Estimated by a model fitted to DFT

crystal; theory; remark; work of separation W_sep [J m⁻²]
LaMg(110)/Sr2Sn(100); ML-estimated r2SCAN+rVV10; this method failed a lab check: work of separation; 0.96
CuSe2(001)/Ti2GaC(0001); ML-estimated r2SCAN+rVV10; -; 4.25
film of TiN(001) on CaMoO4(001); ML-estimated r2SCAN+rVV10; this method failed a lab check: a work of adhesion's change between two substrates; 0.89
Ta2Se3(10-1)/CdF2(111); ML-estimated r2SCAN+rVV10; this method failed a lab check: work of separation; 0.73
LaCu2(10-10)/Li(111); ML-estimated r2SCAN+rVV10; -; 1.98
P6/mmm SrPd5(0001) on Fddd TiSi2(001); ML-estimated r2SCAN+rVV10; -; 4.28
LaMg2(111)/PtTe2(0001); ML-estimated r2SCAN+rVV10; -; 1.62
Ru2B3(10-10)/TiB2(10-12); ML-estimated r2SCAN+rVV10; -; 4.93
P2/c MgWO4(010) on Pnma SrGd2O4(001); ML-estimated r2SCAN+rVV10; -; 1.15
BaSe3(100)/Cs2ZrCl6(110); ML-estimated r2SCAN+rVV10; -; 0.2
MgWO4(010)/Ag2SiS3(001); ML-estimated r2SCAN+rVV10; -; 0.4
P4/mmm CoPt(100) on Pm-3m BaSnO3(100); ML-estimated r2SCAN+rVV10; this method failed a lab check: work of separation; 2.22
MnPt(101)/V3Si(100); ML-estimated r2SCAN+rVV10; -; 4
Ta2Se(001)/WN(0001); ML-estimated r2SCAN+rVV10; -; 1.5
HoTe(100)/hexagonal NbN(10-12); ML-estimated r2SCAN+rVV10; -; 2.74
P42/mnm CrO2(100) on P-3m1 SrMg2N2(10-11); ML-estimated r2SCAN+rVV10; this method failed a lab check: work of separation; 1.72